{"compound": "CaMg₃SiN₄", "space_group": "I4₁/a", "method": "ML-r2SCAN", "average LO phonon energy [meV]": 64.6}
{"compound": "Sr₅HfMg₅In₈Fe", "space_group": "P4/mmm", "method": "ML-r2SCAN", "electronic density of states at the Fermi level N(EF) [per eV per atom]": 0.441}
{"compound": "RbGaS₂", "space_group": "P2₁/c", "method": "ML-r²SCAN + SOC", "r2SCAN band gap with spin-orbit coupling [eV]": 3.35}
{"compound": "rubidium hexafluorostannate(IV)", "space_group": "P4/mnc", "method": "ML-r²SCAN+rVV10", "E_form (SOC) [eV atom⁻¹]": -3.01}
{"compound": "SrMgSn₂O₆", "space_group": "Pmn2₁", "method": "ML-HSE06", "estimated minimum direct band gap with spin-orbit coupling [eV]": 3.85}
{"compound": "ZnCa₃F₈", "space_group": "Pm-3m", "system": "300 K", "method": "ML-r2SCAN", "median speed of heat-carrying phonons [km/s]": 3.16}
{"compound": "Ag₂MgSiS₄", "space_group": "I-42m", "method": "ML-r2SCAN", "electron polaron mass [m₀]": 0.275}
{"compound": "Ca₂GaCo₆SnGeP", "space_group": "P6₃mc", "method": "ML-r2SCAN", "RMS Fermi velocity [×10⁵ m/s]": 2.56}
{"compound": "Sc₆NiRu", "space_group": "Cc", "method": "ML-r2SCAN", "universal elastic anisotropy index": 0.42}
{"compound": "Ti₉ZnMg₂", "space_group": "P4/mmm", "method": "ML-r2SCAN", "imaginary part of the dielectric function at 633 nm": 20.8}
{"compound": "Mn₂IrO₆", "space_group": "P-31c", "method": "ML-r2SCAN", "D_calc [g cm⁻³]": 7.47}
{"compound": "Lu₂USnSe₄F₁₂", "space_group": "Pmn2₁", "method": "ML-r²SCAN+rVV10 shifted to the HSE06 gap", "photon energy at which the direct absorption coefficient reaches 10 μm⁻¹ [eV]": 2.34}